crystal  symmetry  method  electron effective mass [m_0]
RbAcGeSe4  P21/m  ML-r2SCAN+rVV10  0.77
Rb2BaPaSe4  P2/m  ML-r2SCAN+rVV10  5.8
monoclinic Al3Dy3MgS8Se4Sn2  Cm  ML-r2SCAN+rVV10  0.84
rhombohedral CaSn4Te5  R-3m  ML-r2SCAN, over all directions  0.235
hexagonal Ba9FeGa2Se9  P6_3/m  ML-DFT-r2SCAN  2.75
CaZn5Cl12  Cc  ML-r2SCAN+rVV10  0.48
La3SbO7  Cmmm  ML-DFT-r2SCAN  0.70
orthorhombic AgHgKSnTe4  I222  ML-r2SCAN+rVV10  0.29
monoclinic Ca4GaHf2InS14Sc2  C2/c  ML-DFT-r2SCAN  0.69
triclinic GeK3NpO6Sr  P-1  ML-DFT-r2SCAN  0.91
triclinic B13ClH11O3S  P-1  ML-r2SCAN+rVV10  6.5
triclinic Al15H3InO39Tm9  P-1  ML-DFT-r2SCAN  0.70